Calculated results with some random noise added

Within approximate HSE06, the F-P pair (F_N–P_N) in gallium mononitride is found to have a binding energy of the complex (energy cost of separating the pair) for F_N[0] + P_N[0] → (F_N-P_N)[0] of 1.23 eV.
The F-Sr pair (F_O–Sr_Hf) in monoclinic hafnium(IV) oxide was studied in approximate HSE06 (remark: the host may rearrange around F_O–Sr_Hf(+1)), where its (1+/1-) charge transition level above the VBM equals 1.02 eV.
Within approximate HSE06, the Mg-H pair (Mg_B–H_i) in boron nitride (space group F-43m, #216) is found to have a binding energy of the complex (energy cost of separating the pair) for Mg_B[1-] + H_i[1-] → (Mg_B-H_i)[2-] of 0.3 eV.
Within approximate HSE06, the Zr-H pair (Zr_Ga–H_i) in β-gallium sesquioxide is found to have a binding energy of the complex (energy cost of separating the pair) for neutral pair from neutral constituents of 0.22 eV.
Migration of the H interstitial in GeSi (space group F-43m, #216) (ordered zinc-blende, 1- charge state) was studied in approximate r2SCAN, where its barrier to long-range migration in three dimensions equals 0.89 eV.
Within approximate HSE06, the Ge–vacancy pair (Ge_Si–V_Si) in elemental silicon is found to have a binding energy of the complex (energy cost of separating the pair) for Ge_Si[0] + V_Si[1-] → (Ge_Si-V_Si)[1-] of 0.73 eV.
Within approximate HSE06, the Be-vacancy pair (Be_Ga–V_Ga) in gallium(III) antimonide (remark: at or just beyond a band edge in HSE06) is found to have a (3-/4-) charge transition level above the VBM of 1.05 eV.
Within approximate HSE06, the As-O pair (As_Si–O_i) in 4H-carborundum is found to have a (1+/1-) charge transition level above the VBM of 1.68 eV.
The Cd-vacancy pair (Cd_In–V_In) in indium monophosphide was studied in approximate HSE06 (remark: Cd_In–v_In(0) can rearrange into a lower defect; the host may rearrange around Cd_In–v_In(0); Cd_In–v_In can rearrange into a lower defect), where its (0/3-) charge transition level above the VBM equals 1.13 eV.
The O-vacancy pair (O_F–V_Ca) in calcium difluoride (space group Fm-3m, #225) was studied in approximate HSE06 (remark: O_F–v_Ca(-3) may not be converged; O_F–v_Ca can rearrange into a lower defect), where its binding energy of the complex (energy cost of separating the pair) for O_F[1-] + V_Ca[2-] → (O_F-V_Ca)[3-] equals -1.2 eV.
Within approximate HSE06, F on O's site next to La on Hf's site in HfZrO4 (space group Pc) (an ordered alloy) is found to have a binding energy of the complex (energy cost of separating the pair) for neutral pair from neutral constituents of 5.16 eV.
V_P-mediated S_P diffusion in gallium monophosphide (2- charge state) was studied in approximate HSE06, where its barrier to long-range migration in three dimensions equals 3.14 eV.
Within approximate HSE06, the La-Si pair (La_Hf–Si_Hf) in zircon-type hafnium(IV) silicate is found to have a binding energy of the complex (energy cost of separating the pair) for La_Hf[1-] + Si_Hf[1-] → (La_Hf-Si_Hf)[2-] of -0.41 eV.
The In-Nb pair (In_Sn–Nb_Sn) in rutile tin(IV) oxide (space group P42/mnm, #136) was studied in approximate HSE06, where its (1+/0) charge transition level above the VBM equals 0.32 eV.
Migration of the Be interstitial in moly disulfide (space group P63/mmc, #194) (bulk 2H, 2+ charge state) was studied in approximate r2SCAN, where its migration barrier within the (0 0 1) plane equals 0.31 eV.
Within approximate r2SCAN, migration of the N interstitial in As2GaIn (space group P-4m2, #115) (ordered zinc-blende, neutral charge state, unpaired electrons: 1) (remark: In r2SCAN, at the highest saddle, a mostly filled level lies 0.45 eV above the host's conduction edge, so with that method's gap the defect may not hold this charge there) is found to have a migration barrier within the (0 0 1) plane of 0.51 eV.